# Values estimated by a neural network (not calculations)

AuPb₂/β-Ga₂O₃(-201) metal-semiconductor junction | ML-r2SCAN with HSE06 band edges (remark: this method failed a lab check) | n-type Schottky barrier 0.5 eV
Au₄Li₅P₆ (space group Immm) | ML-r²SCAN | incompressibility 67 GPa
Pb(PF6)F (space group P-1) | ML-r2SCAN+rVV10 | shear modulus G 19 GPa
V₃Nb₃Mg₄O₁₆ (space group Pnma) | ML-r2SCAN+U | hole effective mass mp* 16 m_0
Al₄O₁₁As₂ (space group R32), Al_O, in the growth that favours it most | ML-r2SCAN with HSE06 band edges (remark: further charges may be stable) | defect formation enthalpy with the Fermi energy at midgap 6.3 eV
S₆₆Ge₁₈In₁₆ glass | ML-r2SCAN+rVV10 (remark: a learned potential made the glass) | dens. 3.4 g cm⁻³
InN(10-10) (P6₃mc) on top of RbHoSe₂(10-14) (R-3m), coincidence cell 2 | ML-r2SCAN+rVV10 (remark: this method failed a lab check) | work per unit area to separate the interface into two free surfaces 1.0 J m-2
ZnTiO₃(10−14) with a Re(0001) overlayer | ML-r2SCAN+rVV10 with HSE06 band edges | n-type Schottky barrier 1.4 eV
Al₃U₂TeO₁₂ (space group Cmce) | ML-r2SCAN+U | hole effective mass mp* 13 m_0
Zr6I6CdN4O4 (space group P-1) | ML-r2SCAN+rVV10 | CBM effective mass 1.4 m_0
RbLiHgSe2 (space group I-4m2), neutral Se vacancy, Se-rich | ML-r²SCAN | defect formation enthalpy ΔHf 1.9 eV
Be₈Zr₁₁Mg₃Th₃N₂₆ (space group P2₁/m) | ML-r2SCAN, quasi-harmonic to first order | αV/3 at 300 K (r2SCAN) 8 10⁻⁶/K
Hf₅YN₄ (space group Fddd), (010) surface plane | ML-GGA-PBEsol | workfunction 2.9 eV
Se₅₇Ga₁₉As₁₅Sb₉ glass | an ML model of a learned potential | dens. 4.7 g cm⁻³
Ti₂H₅KN₃O₃PSe₂ (space group P-1) | ML-r2SCAN and r2SCAN+rVV10 | total (electronic + ionic) dielectric constant 9
Ni₄TeMo₇O₂₈ (space group P-1) | ML-r²SCAN | heat of formation -1.8 eV atom⁻¹